ML-r2SCAN+rVV10 with HSE06 band edges predicts that 1L-ZrSe$_{3}$ on a Cu(100) electrode (remark: this method failed a lab check) has an n-type Schottky barrier height of 0.27 eV.

ML-r2SCAN+rVV10 with HSE06 band edges gives 1L-ZrS$_{3}$ on a TiS$_{2}$ electrode (remark: this method failed a lab check) an n-type Schottky barrier height of 1.20 eV.

ML-r2SCAN+rVV10 with HSE06 band edges gives 1L-PtTe$_{2}$ on an In(101) electrode (remark: this method failed a lab check) an n-type Schottky barrier height of 0.60 eV.

ML-r2SCAN+rVV10 with HSE06 band edges predicts that 1L-Bi$_{2}$Se$_{3}$ on a Cu(110) electrode (remark: this method failed a lab check) has an n-type Schottky barrier height of -0.81 eV.